ML-DFT (r2SCAN) gives Ca2Pd6As3 in P-62m, #189 a bulk modulus of 109 GPa.

an ML model of a learned potential gives amorphous Sb34Si16Se37Te13 a density of 4.62 g/cm³.

ML-r2SCAN+rVV10 predicts that amorphous silicon potassium phosphorus sodium oxide (Si0.53K0.33P0.11Na0.03O1.515) (remark: a learned potential made the glass) has a formation energy of -2.74 eV/atom.

ML-hybrid DFT (HSE06) predicts that Ca9Dy3Sb16Pt16 in Immm, #71 (remark: 4f levels left out) has a predicted band gap of 0.00 eV.

ML-r2SCAN with HSE06's shift gives amorphous Y-Sc-O (cation ratio Y:Sc = 66:34) (remark: a learned potential made the glass; this method failed a lab check) a predicted Tauc gap of 5.32 eV.

ML-DFT (r2SCAN) gives Fe/Si site exchange in LaFeSi2 in Pnma, #62 (charge: 0) an energy to exchange two nearby atoms of 1.80 eV.

an ML model of a dielectric-dependent hybrid + spin-orbit coupling predicts that the interface of Sr0.5Pb0.5Hf0.75Sn0.25O3 with KTaO3, (001) orientation, at the in-plane lattice constant of SrZr0.5Ti0.5O3 (remark: this method failed a lab check) has an electron barrier from the first layer into the second of -1.27 eV.

ML-DFT (r2SCAN) predicts that SrCaFeO3Cl in P-1, #2 (remark: without LO-TO splitting) has a highest zone-center phonon of 696 cm-1.